Surrogate-model predictions for known or invented materials

We ran ML-r²SCAN on Hf6 Si2 Sn1 Ta3 (Ama2, No. 40) and found that its phonon-limited resistivity at 300 K is 113 μΩ cm.